Machine-learning estimates for real and hypothetical materials

formula	space group	case	method	remark	predicted band gap at the surface [eV]
Y2Se3 (103) surface	Fddd	-	ML-DFT-r2SCAN	-	1.59
Sr2WO4	Pbca	(010) surface	ML-r2SCAN+U	-	1.06
Ca3Si2As4 (001) surface	C2/c	-	ML-r2SCAN+rVV10	-	1.10
TcPS (100) surface	P21/c	-	ML-DFT-r2SCAN	-	0.22
ordered Mg0.5Cd0.25Zn0.25Se (102) surface	I-42m	-	ML-r2SCAN+rVV10	-	2.22
Al2TeP4	I4/m	(110) surface	ML-r2SCAN+rVV10	-	0.98
MgMoO4	P-1	(01-1) surface	ML-DFT-r2SCAN	-	3.92
Na2ZnCdAg2Sn2S8	C2/c	(11-3) surface	ML-DFT-r2SCAN	-	0.98
MgO (110) surface	C2	-	ML-DFT-r2SCAN	-	3.37
Ba2DyCl7 (102) surface	P21/c	-	ML-r2SCAN+rVV10	4f levels left out	4.96
Bi2(SeO4)3 (100) surface	C2/c	-	ML-DFT-r2SCAN	-	3.96
BaBi2(P2O7)2 (10-1) surface	P-1	-	ML-DFT-r2SCAN	-	4.23